The following values are all machine-learning estimates of the named functional's results, rather than calculations or measurements. Some random noise has been added.

Estimated segregation energy (best interface site versus semiconductor bulk, negative values favour pile-up) for a single Ti interstitial at the interface that Si(001) forms with CaAl2 (relaxed from COD 1010450) (remark: an idealized interface) (ML-r2SCAN): about -0.8 eV.
[ML-r2SCAN] The interfacial segregation energy for a substitutional Mg atom at the Si(111) face beneath a layer of Zr2Si (remark: an idealized interface) is -2.70 eV.
Within ML-r2SCAN, the minimum segregation energy (interface minus semiconductor interior, at the most favourable site) for the Cl_i defect located at the Ge(001)/amorphous La0.6Al0.4O1.5 boundary (remark: an idealized interface; a learned potential made the glass) comes to -3.5 eV.
Using ML-r2SCAN, we find that the dopant segregation energy (positive if the dopant prefers the semiconductor interior to every interface site) for the Sb-on-Ge substitution sitting between the Ti5Si3 film and the Ge(110) surface (remark: an idealized interface) is -0.8 eV.
[ML-r2SCAN] The segregation energy (negative when the best interface site is more stable than a site inside the semiconductor) for the Pt7Cu (relaxed from COD 9017665)/SiGe(110) heterointerface hosting the W interstitial (remark: an idealized interface) is about -2.7 eV.
For a system consisting of an extra B atom between lattice sites at the interface of TiSi2 on SiGe(110) (remark: an idealized interface), the ML-r2SCAN dopant segregation energy (best interface site relative to the semiconductor interior, negative if the interface is preferred) is -3.5 eV.
Entry for interstitial Al in the interfacial region of Ir (fcc)/Si(110) (remark: an idealized interface): ML-r2SCAN segregation energy = -3.7 eV.
This section concerns the Mg_Si substitutional defect at the interface of amorphous Ta0.8B0.2O2.3 on Si3Ge(001) (remark: an idealized interface; a learned potential made the glass), whose segregation energy (best interface site versus semiconductor bulk, negative values favour pile-up) in ML-r2SCAN is about -2.96 eV.
As for an interstitial Hf atom located at the Si(111)/NiGe (MnP type) boundary (remark: an idealized interface), the energy of segregation (dopant at the optimal interface site minus dopant in the semiconductor) with ML-r2SCAN comes out at -1.50 eV.
Using ML-r2SCAN, we find that the interfacial segregation energy for substitutional Te at the boundary between Si(001) and a film of RhSi (remark: an idealized interface) is -1.46 eV.
The ML-r2SCAN data give the bulk-to-interface transfer energy (dopant energy at the best interface site minus that in the semiconductor) for the VGe2/Ge(110) interface with Sb at a site normally held by Ge (remark: an idealized interface) as -1.2 eV.
Within the ML-r2SCAN approximation, the segregation energy (final minus initial energy as the dopant leaves the semiconductor interior for the best interface site) for a single Nb interstitial placed at the NiSi2-on-Si(110) interface (remark: an idealized interface) takes the value -2.02 eV.
[ML-r2SCAN] The segregation energy (final minus initial energy as the dopant leaves the semiconductor interior for the best interface site) for LaGe on Si(110) with an interstitial Ru atom at the interface (remark: an idealized interface) is -2.9 eV.
The entry for one Mn atom in an interstitial position in the interfacial region of Pt3Pb (relaxed from COD 1523554)/Si(001) (remark: an idealized interface) records the ML-r2SCAN solute segregation energy (energy with the dopant at its preferred interface site less that with it in the semiconductor) as -1.1 eV.
